Surrogate-model predictions

We ran estimated r2SCAN+rVV10 on the NiAl(110)–PbF2(110) interface (remark: this method failed a lab check: a work of adhesion's change between two substrates) and found that its ideal work of separation (W_sep) is 0.9 J m⁻². We ran estimated r2SCAN+rVV10 on a Pm-3m YPt3(110)/P-3m1 Pr2O2S(0001) junction (remark: this method failed a lab check: work of separation) and found that its separation work is 1.66 J m⁻². We ran estimated r2SCAN+rVV10 on a R-3m NaInSe2(01-12)/P4_12_12 TeO2(100) junction and found that its separation work is 0.36 J m⁻². We ran estimated r2SCAN+rVV10 on a Fm-3m ThP(100)/I4/mcm Fe2B(001) junction and found that its separation work is 2.91 J m⁻². When a Fd-3m PrPt2(110)/I-42d ZnSiAs2(110) junction is calculated with estimated r2SCAN+rVV10 (remark: this method failed a lab check: work of separation), the separation work is 2.05 J m⁻². We ran estimated r2SCAN+rVV10 on Cmcm ZrTe5(010) on Pm-3m MgAu(111) and found that its separation work is 0.84 J m⁻². We ran estimated r2SCAN+rVV10 on P63/mmc PtSn(10-11) on I4/mmm Bi2O2Te(103) (remark: this method failed a lab check: work of separation) and found that its separation work is 1.34 J m⁻². When an I4/mcm Cr5B3(001)/Pnma LaGaO3(100) junction is calculated with estimated r2SCAN+rVV10 (remark: this method failed a lab check: work of separation), the separation work is 2.75 J m⁻². We ran estimated r2SCAN+rVV10 on a R-3m B6O(01-12)/Pm-3m SrMnO3(100) junction and found that its separation work is 3.59 J m⁻². When a Pnma PdGe(111)/R-3m RbSmO2(10-11) junction is calculated with estimated r2SCAN+rVV10 (remark: this method failed a lab check: work of separation), the separation work is 0.98 J m⁻². When a Pbam Ti9Se2(010)/P-42_1m BaS3(001) junction is calculated with estimated r2SCAN+rVV10 (remark: this method failed a lab check: work of separation), the separation work is 2.49 J m⁻². When a P6_3/mmc Ti2GaC(0001)/C2/m Nb6C5(11-1) junction is calculated with estimated r2SCAN+rVV10, the separation work is 4.04 J m⁻². When a Fd-3m HfMo2(111)/Pmc2_1 AlGaN2(010) [wurtzite (10-10)] junction is calculated with estimated r2SCAN+rVV10 (remark: this method failed a lab check: work of separation), the separation work is 3.35 J m⁻². We ran estimated r2SCAN+rVV10 on Pnma Ru2Si(001) on C2/m As2Te3(100) (remark: this method failed a lab check: work of separation) and found that its separation work is 1.59 J m⁻². We ran estimated r2SCAN+rVV10 on P63/mmc Ti3Al(10-10) on R-3m Cs2O(0001) (remark: this method failed a lab check: work of separation) and found that its separation work is 0.67 J m⁻². We ran estimated r2SCAN+rVV10 on Re(0001) on NbO(110) (niobium monoxide structure) (remark: this method has passed no lab check, and failed one on pairs that react) and found that its ideal work of separation (W_sep) is 3.58 J m⁻².